amorphous K56Y44 oxide / ML-r2SCAN+rVV10 (remark: a learned potential made the glass) / modulus of elasticity in tension 46.2 GPa
Al0.61Sc0.22C0.06H0.11 glass (1.638 g/cm3) / ML-r2SCAN+rVV10 (remark: a learned potential made the glass) / modulus of elasticity in tension 73 GPa
Sn0.75Na0.25O1.63 glass / ML-r2SCAN+rVV10 (remark: a learned potential made the glass) / modulus of elasticity in tension 100 GPa
amorphous Ta30S29Zr28Ti13 oxide / ML-r2SCAN+rVV10 (remark: a learned potential made the glass) / modulus of elasticity in tension 77 GPa
Ge0.81Ta0.16Al0.03O2.06 glass / ML-r2SCAN+rVV10 (remark: a learned potential made the glass) / modulus of elasticity in tension 53 GPa
Zr0.68Zn0.17N0.15 glass / ML-r2SCAN (remark: a learned potential made the glass; the modulus is about 15% above a fully relaxed glass's) / modulus of elasticity in tension 100 GPa
W0.88Si0.12O2.88 glass / ML-r2SCAN+rVV10 (remark: a learned potential made the glass) / modulus of elasticity in tension 39.4 GPa
La0.53Zr0.35Si0.12O1.73 glass / ML-r2SCAN+rVV10 (remark: a learned potential made the glass) / modulus of elasticity in tension 94 GPa
In0.62Ge0.21Te0.17 glass / ML-r2SCAN+rVV10 (remark: a learned potential made the glass) / modulus of elasticity in tension 41.3 GPa
tellurium lanthanum boron oxynitride glass (La/(Te+La+B) = 0.27, B/(Te+La+B) = 0.07, N/(N+O) = 0.41) / ML-r2SCAN+rVV10 (remark: a learned potential made the glass) / modulus of elasticity in tension 47.0 GPa
amorphous Ge15As20Sb65 / ML-r2SCAN+rVV10 (remark: a learned potential made the glass) / modulus of elasticity in tension 33.8 GPa
boron aluminum oxynitride glass (Al/(B+Al) = 0.03, N/(N+O) = 0.45) / ML-r2SCAN+rVV10 (remark: a learned potential made the glass) / modulus of elasticity in tension 82 GPa